Estimates, from a fitted model

Each compound, then its ML-estimated band gap [electron volts]
Rb2K0.75Na0.25MoF6 4.5
Zn4As6N12O 3.1
Cs1.6Na0.4MnGe3S8 2.8
La2Hf2Se2O5 2.5
AgCo2GaSe4 1.3
Li2Zn0.7Hg0.3SnSe4 1.7
PPtGe0.85Si0.15 0.78
Cs3Bi0.3Sb1.7Br9 2.5
Lu2ZnS4 2.7
Ba2TiO3F2 3.5
Sr2ScAlO5 5.6
SrZnSiO4 5.8
RbYGeS4 3.2
BaAg2PbS4 1.6
SiO1.8Te0.2 (P3_221, no. 154) 5.7
Mo0.87Ta0.13Se2 1.3